Estimated by a model fitted to DFT

* monoclinic HfO2, nearest-neighbour pair of one Si atom in place of a host Hf atom and the Sc-on-Hf substitution: estimated HSE06 (remark: shallow levels aren't counted) transition level above valence band (0/-1) 0.98 eV
* alpha-Al2O3, Zr_Al-Cu_i pair: ML-estimated HSE06 binding energy (positive if they attract) (Zr_Al(+1) + Cu_i(+2) → Zr_Al–Cu_i(+3)) -0.69 eV
* quartz (SiO2) (P3221), substitutional Si on the O site adjacent to Si at an interstitial site: estimated HSE06 charge-neutral pair binding energy 5.72 eV
* SiC, Mg on C moving with a neighbouring V_C carrying total charge -4, 4H: ML-predicted r2SCAN kinetic barrier to long-range diffusion 4.01 eV